Surrogate-model predictions

According to ML-HSE06 hybrid DFT, Cl on C's site next to a vacancy of C in 3C-SiC in F-43m (remark: shallow levels aren't counted) has a (5+/4+) defect level below the bottom of the conduction band of 2.04 eV.